Rough figures, taken from calculations and perturbed at random.

Method: approximate HSE06; property: partition energy (inside Al0.25Ga0.75As less inside GaAs); structure: Sc in place of Al or Ga at the interface of Al0.25Ga0.75As on GaAs(001) (1.56×10¹⁴ per cm²); value: about -0.1 eV.
The approximate r2SCAN result for the partition energy (inside Al0.5Ga0.5As less inside GaAs) of the In-on-Al or In-on-Ga substitutional defect at the interface of Al0.5Ga0.5As on (001) GaAs (incorporated dose: 1.56x10^14 at/cm2) is 0.09 eV.
For the partition energy (inside Ge less inside Si) for Be replacing Ge or Si at the interface between Ge and the Si(001) substrate (incorporated dose: 1.69x10^14 at/cm2), the approximate r2SCAN value is -1.23 eV.
With approximate r2SCAN, the partition energy (inside Ge less inside Si) for In replacing Ge or Si at the interface between Ge and the Si(110) substrate (incorporated dose: 1.59x10^14 at/cm2) is about -0.60 eV.
The approximate HSE06 prediction for the partition energy (inside Ge less inside Si) of Zn replacing Ge or Si at the interface between Ge and the Si(110) substrate (incorporated dose: 1.59x10^14 at/cm2) is -1.05 eV.
Here the partition energy (inside Si0.5Ge0.5 less inside Si) for substitutional Be on Ge or Si sites at the Si0.5Ge0.5/Si(111) interface (incorporated dose: 1.95x10^14 at/cm2) (remark: the alloy is an ordered stand-in) is given by approximate r2SCAN as about -0.64 eV.
The table lists the approximate HSE06 partition energy (inside In0.25Ga0.75N less inside GaN) for interfacial N-site O in the In0.25Ga0.75N/GaN(0001) heterostructure (incorporated dose: 2.85x10^14 at/cm2) as about -0.49 eV.
[approximate HSE06] The partition energy (inside In0.5Al0.5As less inside In0.5Ga0.5As) for an interfacial B impurity occupying the Al, Ga or In site in the In0.5Al0.5As-on-In0.5Ga0.5As(001) heterostructure (incorporated dose: 1.44x10^14 at/cm2) is about 0.1 eV.
If approximate r2SCAN is used for interfacial As-site O in the Al0.5Ga0.5As/GaAs(001) heterostructure (incorporated dose: 1.56x10^14 at/cm2), the resulting partition energy (inside Al0.5Ga0.5As less inside GaAs) is about -1.10 eV.
The approximate HSE06 prediction for the partition energy (inside Si0.75Ge0.25 less inside Si) of Cu as an interstitial at the interface of Si0.75Ge0.25 on Si(110) (1.19×10¹⁴ per cm²) (remark: the alloy is an ordered stand-in) is about 0.16 eV.
System: the Si-on-Ga or Si-on-In substitutional defect at the interface of In0.5Ga0.5P on (001) GaAs (incorporated dose: 1.56x10^14 at/cm2); functional: approximate r2SCAN; partition energy (inside In0.5Ga0.5P less inside GaAs): about -0.3 eV.
For the partition energy (inside Ge less inside Si) of In replacing Ge or Si at the interface between Ge and the Si(111) substrate (incorporated dose: 1.95x10^14 at/cm2), approximate HSE06 yields about -0.5 eV.
For interfacial As-site O in the In0.25Ga0.75As/GaAs(001) heterostructure (incorporated dose: 1.56x10^14 at/cm2), the partition energy (inside In0.25Ga0.75As less inside GaAs) expected from approximate r2SCAN is -0.3 eV.
Density functional theory with approximate r2SCAN puts the partition energy (inside Si0.5Ge0.5 less inside Ge) for indium replacing germanium or silicon at the interface of Si0.5Ge0.5 grown on (001)-oriented germanium (incorporated dose: 1.55x10^14 at/cm2) (remark: the alloy is an ordered stand-in) at 0.24 eV.
